Output of a DFT surrogate:

Formula & Symmetry & Theory & Bulk modulus [GPa] \\
\hline
La4Pt2ThTe8 & I-4 & ML-DFT (r2SCAN) & 57 \\
EuGa$_2$ZnO$_5$ & P2$_1$/c & ML-DFT (r2SCAN) & 107 \\
Nd$_3$Ti$_4$C$_3$ & P$\bar{4}$ & ML-DFT (r2SCAN) & 94 \\
PrNiC2 & Amm2 & ML-DFT (PBEsol) & 159 \\
KBaGaP$_2$ & Pbcm & ML-r2SCAN+rVV10 & 34 \\
Cr$_2$Ir$_3$C & R$\bar{3}$m & ML-DFT (r2SCAN) & 282 \\
LaPu$_4$Ge$_3$S$_{12}$ & Cm & ML-r2SCAN+rVV10 & 55 \\
RuCu$_6$Zn & P4/mmm & ML-DFT (r2SCAN) & 169 \\
Hf2IrGeSb2 & I-42d & ML-DFT (r2SCAN) & 125 \\
I$_5$Zn$_4$Ir & R$\bar{3}$m & ML-DFT (r2SCAN) & 18 \\
Cs$_2$La$_7$ & R$\bar{3}$m & ML-DFT (r2SCAN) & 14 \\
InSb$_2$F$_{14}$ & P$\bar{3}$m1 & ML-r2SCAN+rVV10 & 21 \\
Ba$_4$Pd$_2$Cu & Cm & ML-DFT (r2SCAN) & 20 \\
Sc$_4$RhGe$_{12}$ & F$\bar{4}$3m & ML-DFT (r2SCAN) & 89 \\
HfW & P4/m & ML-DFT (r2SCAN) & 182 \\
TlIn$_4$S$_5$Br & Pmn2$_1$ & ML-r2SCAN+rVV10 & 40 \\
Ti$_7$Rh$_9$Bi$_9$ & P$\bar{4}$n2 & ML-DFT (r2SCAN) & 122 \\
AgInBi$_2$ & P4/mmm & ML-r2SCAN+rVV10 & 57 \\
CoPt$_3$O$_4$ & Fmmm & ML-r2SCAN+U & 197 \\
La2Nb3AlIn2 & P4/mmm & ML-DFT (r2SCAN) & 80 \\
Nb$_2$MoTe$_4$ & P$\bar{3}$ & ML-r2SCAN+rVV10 & 70 \\
MgCd$_2$Te$_3$ & Imm2 & ML-r2SCAN+rVV10 & 41 \\
AgTi$_3$N & #63 & ML-DFT (r2SCAN) & 157 \\
Co$_3$Ir$_2$Pt$_2$ & C2/m & ML-DFT (r2SCAN) & 250 \\